Estimated by a model fitted to DFT

Formula & Space group & Case & Method & Result \\
\hline
bixbyite In$_2$O$_3$ & No. 206 & Ca$_{In}$–N$_{O}$ center & ML-predicted HSE06 & binding energy (positive if they attract) (between neutral defects) 1.44 eV \\
monoclinic HfO2 & P21/c & Cu on Hf's site next to Sr on Hf's site & ML-estimated HSE06 & binding energy (positive if they attract) (between neutral defects) 1.51 eV \\
rutile GeO$_2$ & - & Ca$_{Ge}$–P$_{Ge}$ center & ML-HSE06 & binding energy (positive if they attract) (Ca_Ge(-2) + P_Ge(+1) → Ca_Ge–P_Ge(-1)) 1.3 eV \\
β-Si$_3$N$_4$ & No. 176 & Sc$_{Si}$–C$_{i}$ center & ML-HSE06 & binding energy (positive if they attract) (Sc_Si(-1) + C_i(0) → Sc_Si–C_i(-1)) 0.62 eV \\
wurtzite ZnO & P63mc & B on Zn's site next to interstitial Zn & ML-HSE06 & binding energy (positive if they attract) (Fermi level at the valence band's top) -0.15 eV \\
rhombohedral LaAlO3 & R-3c & W on Al's site next to a vacancy of O & surrogate HSE06 & binding energy (positive if they attract) (between neutral defects) 1.15 eV \\
hexagonal GaN & - & Ge$_{Ga}$–Se$_{N}$ center & ML-predicted HSE06 & binding energy (positive if they attract) (between neutral defects) -0.7 eV \\
Si$_2$N$_2$O & No. 36 & F$_{N}$–O$_{N}$ center & estimated HSE06 & binding energy (positive if they attract) (Fermi level at the conduction band's bottom) -1.05 eV \\
CuAu-I ordered In$_{0.5}$Ga$_{0.5}$As & - & Re$_{In}$–Zn$_{Ga}$ center, atomically ordered alloy & ML-HSE06 & binding energy (positive if they attract) (Re_In(+1) + Zn_Ga(-1) → Re_In–Zn_Ga(0)) 0.3 eV \\
MgO & No. 225 & Zr$_{Mg}$–Cu$_{i}$ center & ML-predicted HSE06 & binding energy (positive if they attract) (Zr_Mg(+2) + Cu_i(+2) → Zr_Mg–Cu_i(+4)) -1.49 eV \\
InGaZnO4 & P2/m & Ag on Ga's site next to B on Ga's site, an ordered alloy & ML-estimated HSE06 & binding energy (positive if they attract) (Fermi level at the valence band's top) 0.42 eV \\
2H-WSe2 & P63/mmc & Hf on W's site next to interstitial Ni & surrogate HSE06 & binding energy (positive if they attract) (Hf_W(-2) + Ni_i(+1) → Hf_W–Ni_i(-1)) 1.01 eV \\